| Formula | Space group | Theory | Reflectivity below the band gap |
|---|---|---|---|
| C$_{14}$H$_{28}$N$_2$O$_{12}$Zn | P$\bar{1}$ | ML-HSE06 | 0.0538 |
| SrTi11ZnAs2O25 | P21 | ML-r2SCAN+U and HSE06 | 0.136 |